Within ML-r2SCAN+rVV10, a (1 0 0)-oriented surface of K3CeNp2S6 (space group C2/m) is found to have an ionization energy of 2.29 eV. ScGe3 (space group Pmn21) was studied in ML-r2SCAN, where its direction-averaged coefficient of linear thermal expansion (CLTE) at 300 K equals 14.5 ppm/K. Within ML-r2SCAN+rVV10 with HSE06 band edges, LiB3O5(100) (Pna2_1)/Pb2ZrTiO6(100) (I4mm) [perovskite (110)] is found to have a valence band offset ΔEv (positive if lower in the substrate) of -1.75 eV. Within ML-r2SCAN with HSE06 band edges, ScNi on InGaP2(001) (remark: this method failed a lab check) is found to have an n-type barrier height of 0.52 eV. MgTa4In4Pb7S24 (space group Pc) was studied in ML-HSE06, where its ε_inf equals 7.78. Within ML-GW (G0W0 from r2SCAN), Cd3O2F2 (space group P2_1/c) is found to have a predicted band gap of 2.14 eV. Within ML-r2SCAN, amorphous ZnO-SnO2-Ga2O3 (39.8 mol% SnO2 and 7.5 mol% Ga2O3, balance ZnO) (remark: a learned potential made the glass) is found to have a static k value of 14.1. Within ML-r2SCAN, Np2O2Te (space group P-3m1) is found to have a hole mass of 3.5 m0. YRhGe2 (space group P21/m) was studied in ML-r2SCAN, where its modulus of rigidity equals 41.9 GPa. The (103) surface of Ba2HfSe2S2 (space group I4/mmm) (from the bulk band edges) was studied in ML-HSE06, where its ionization energy equals 5.56 eV. Within ML-r2SCAN, PdPt4B (space group C2/c) is found to have an enthalpy of formation of -0.15 eV atom⁻¹. Pm-3m ScAl3(110) on Pm-3m ZrRu(111) was studied in ML-r2SCAN+rVV10 (remark: this method failed a lab check), where its work of separation equals 4.28 J/m². The point defect H_i in Zn3Rh2TiO8 (space group C2/m) was studied in ML-DD-RSH-CAM (remark: further charges may be stable), where its (0/+) donor level above the valence band equals 2.81 eV. Within ML-r2SCAN, TaW deposited on Al2O3 (remark: a learned potential made the glass; this method failed a lab check) is found to have an EWF of 3.93 eV. amorphous In0.96Mg0.04O1.48 was studied in ML-r2SCAN+rVV10 (remark: a learned potential made the glass), where its energy of formation ΔEf equals -1.81 eV atom⁻¹. Within ML-r2SCAN+U, NaFeS3 (space group R-3) is found to have a me* of 3.3 m0. Within an ML model of a dielectric-dependent hybrid+SOC, the KTaO3/Sr0.5Pb0.5Ti0.5Ge0.5O3 heterojunction, strained to BiAlO3 (001) (remark: this method failed a lab check) is found to have a conduction band offset ΔEc (positive if lower in the first layer) of 1.04 eV. Within ML-r2SCAN+rVV10, amorphous Si0.83B0.11Al0.06OxNy (N/(N+O) = 0.1) (remark: a learned potential made the glass) is found to have an energy of formation ΔEf of -2.70 eV atom⁻¹. amorphous Ga10Te52S38 was studied in ML-r2SCAN+rVV10 (remark: a learned potential made the glass), where its modulus of elasticity in tension equals 21.1 GPa. Within ML-rev-vdW-DF2, B4COF6 (space group Pnma) is found to have a predicted band gap of 5.53 eV. A dilute Ba solute in Si (space group I41/amd) was studied in ML-r2SCAN, where its enthalpy of solution from the pure element equals 3.24 eV. Within ML-r2SCAN, ZnAlON (space group Pmc2_1) is found to have a me* of 0.30 m0. Within ML-r2SCAN+rVV10, the point defect Va_Te^× in MgRu2Te5 (space group P2_1/c) (Te-rich limit) is found to have a ΔEf of 2.90 eV. Within ML-r2SCAN+rVV10, the PdSi(011)–Al(001) interface (remark: this method failed a lab check) is found to have a work of separation of 2.13 J/m².